Neural-network predictions (not simulated directly).

Task: estimate the ML-r²SCAN on a learned potential's paths result for Al migration by the vacancy mechanism in Ti8AlIn4Ge3 in C2/m (path: the easiest).
Answer: migration barrier 1.44 eV